Estimated by a model fitted to DFT

crystal  theory  work of separation per unit area [J/m²]
LaB6(111) (Pm-3m) grown on PtCoO2(0001) (R-3m)  ML-r2SCAN+rVV10  5.02
PdTe2(0001) (P-3m1) grown on Ti5Al2C3(0001) (R-3m)  ML-r2SCAN+rVV10  3.13